Calculated results with some random noise added

| Compound | Symmetry | System | Theory | Remark | Result |
|---|---|---|---|---|---|
| HfO2 | Pca21 | Y_Hf-V_O complex | approximate HSE06 | - | energy gain upon Y_Hf(-1) + v_O(+1) → Y_Hf–v_O(0) 0.13 eV |
| diamond cubic Si | Fd-3m | extra, interstitial O atom beside an extra, interstitial C atom | approximate HSE06 | - | energy gain upon C_i(+1) + O_i(0) → C_i–O_i(+1) 1.26 eV |
| sapphire (Al2O3) | - | nearest-neighbor pair of a vacant oxygen site and fluorine at an oxygen site | approximate HSE06 | F_O–v_O(-2) has rearranged away from the named sites | charge-conserving binding energy for F_O(-1) + v_O(-1) → F_O–v_O(-2) 1.73 eV |